| crystal | method | remark | predicted Tauc gap [eV] |
|---|---|---|---|
| a-Si$_{0.62}$Al$_{0.38}$O$_{x}$N$_{y}$ (N/(N+O) = 0.63) | ML-r2SCAN with HSE06's shift | a learned potential made the glass; this method failed a lab check | 4.90 |
| a-La$_{0.67}$Si$_{0.22}$Mg$_{0.11}$O$_{x}$N$_{y}$ (N/(N+O) = 0.34) | ML-r2SCAN with HSE06's shift | a learned potential made the glass; this method failed a lab check | 3.39 |